Ti2MnPd (P4/mmm), (001) surface
functional: ML-r2SCAN meta-GGA
surface energy σ: 1.8 J/m2

Zr3Ru4P4 (No. 71)
functional: ML-r2SCAN+D4, from the Fermi surface
mean free-carrier plasma frequency ω_pl: 3.3 eV

Hf3CBi (No. 63), neutral C vacancy defect (VC), under carbon-rich conditions
functional: ML-r2SCAN meta-GGA
E_form: 2.9 eV

a-Ge–Te–Se (22 at.% Ge, 7 at.% Te and 71 at.% Se)
functional: ML-r2SCAN+rVV10
remark: a learned potential made the glass
E-modulus: 14 GPa

Y3Au2/Si (001) metal-semiconductor junction, with Ti segregation
functional: ML-r2SCAN meta-GGA
specific interfacial energy: -0.3 J/m2

Co2FeAl (100) [Fm-3m]/ZnV2O6 (201) [C2/m]
functional: ML-r2SCAN+rVV10 with HSE06 band edges
remark: this method failed a lab check
n-type SBH: 0.6 eV

a-Ga–Ge–S (28 at.% Ga, 13 at.% Ge and 59 at.% S)
functional: ML-HSE06 hybrid DFT
remark: a learned potential made the glass
predicted electronic band gap ignoring tail states: 2.9 eV

RhSbO4 (No. 13)
functional: ML-r2SCAN meta-GGA
hole effective mass m_h*: 2.9 m0

Sr3PdIn3 (No. 12)
functional: ML-r2SCAN, quasi-harmonic to first order
mean linear thermal expansion coefficient at room temperature from r2SCAN: 18 ×10⁻⁶ K⁻¹

YSc5Ti6Pt4 (No. 12), neutral Sc vacancy defect (VSc), under scandium-rich conditions
functional: ML-r2SCAN meta-GGA
E_form: 2.3 eV

Cu3Au (100) [Pm-3m]/GaSe (0001) [P6_3/mmc]
functional: ML-r2SCAN+rVV10 with HSE06 band edges
remark: this method failed a lab check
n-type SBH: 0.4 eV

SrWO4 (I41/a)
functional: ML-HSE06 with spin-orbit coupling where it matters, over all directions
CBM effective mass: 2.4 m0